Predictions of a model fitted to DFT.

With ML-DFT-HSE06, we obtain for Ge2Sc6Te13Y3 (space group Pc, no. 7) a predicted E_gap of 0.00 eV.

With ML-DFT-HSE06, we obtain for CdCu2GeSe2Te2 (space group P1, no. 1) a predicted E_gap of 0.89 eV.

With ML-DFT-HSE06, we obtain for CaSb2Zn (space group P-1, no. 2) a predicted E_gap of 0.00 eV.

Calculations on HgMo4S8 (space group Cmc21, no. 36) with ML-DFT-HSE06 yield a predicted E_gap of 1.35 eV.

Calculations on Ag3CuS6Zr2 (space group P1, no. 1) with ML-DFT-HSE06 yield a predicted E_gap of 1.67 eV.

Calculations on Ba2Mg3NiO6 (space group Immm, no. 71) with ML-DD-r2SCANH with spin-orbit coupling yield a predicted E_gap of 4.43 eV.

Calculations on As2Rb2Sn (space group Ibam, no. 72) with ML-DD-RSH-CAM with spin-orbit coupling yield a predicted E_gap of 2.05 eV.

Calculations on C6H10CoCl2O8 (space group C2/c, no. 15) with ML-DFT-HSE06 yield a predicted E_gap of 3.98 eV.

With ML-HSE06+D3, we obtain for O5SeSr2 (space group I4mm, no. 107) a predicted E_gap of 3.78 eV.

Calculations on Cs2MgSe2SnTe2 (space group C2, no. 5) with ML-HSE06+D3 yield a predicted E_gap of 2.36 eV.

With ML-DFT-HSE06, we obtain for barium orthogermanate (space group P21/c, no. 14) a predicted E_gap of 5.76 eV.

With ML-DFT-HSE06, we obtain for Ag2CuSb (space group P21/c, no. 14) a predicted E_gap of 0.00 eV.